Approximate values from a learned model for known or invented materials.

formula  symmetry  system  functional  remark  acceptor ionization energy (0/−) [eV]
Mg₂Si  #225  Fe on the Mg site  ML-hybrid DFT (HSE06)  further charges may be stable  0.53
AgAlMg₂S₄  #121  vacant Al site  ML-r2SCAN with HSE06 band edges  further charges may be stable  1.61
ClGaTe  #58  Mg on the Ga site  ML-r2SCAN+rVV10 with HSE06 band edges  further charges may be stable  0.93
BO₄P  #82  C on the O site  ML-r2SCAN with HSE06 band edges  further charges may be stable  5.63
Ag₂CdS₂SiTe₂  #5  Al on the Si site  ML-r2SCAN+rVV10 with HSE06 band edges  further charges may be stable  0.07
O₄PdZn₂  #95  Zn-on-Pd antisite  ML-r2SCAN with HSE06 band edges  further charges may be stable  0.69
Ca₅N₆Si₂  #12  Mg on the Ca site  ML-DD-RSH-CAM  further charges may be stable  3.87
As₂BaMg₂  #164  B on the As site  ML-hybrid DFT (HSE06)  further charges may be stable  0.78
At₂Li₁₂P₃S₁₄Yb  #9  vacant S site  ML-DD-RSH-CAM  further charges may be stable  2.89
SrHg3Ti4O12  P63/mcm  N on O's site  ML-DD-RSH-CAM  further charges may be stable  1.97
CsSn  I41/acd  Ba on Cs's site  ML-r2SCAN with HSE06 band edges  further charges may be stable  1.26
MgTiO3  R-3  O vacancy  ML-DD-RSH-CAM  further charges may be stable  5.67
O₂Te  #92  N on the Te site  ML-DD-RSH-CAM  further charges may be stable  1.78
ZnAlAsSe  R3m  Sn on Al's site  ML-DD-RSH-CAM  further charges may be stable  2.54
AuCrS₂  #166  Hf on the Cr site  ML-r2SCAN with HSE06 band edges  further charges may be stable  1.92
As₂Mg₂SeSr₂  #162  P on the Se site  ML-hybrid DFT (HSE06)  further charges may be stable  0.27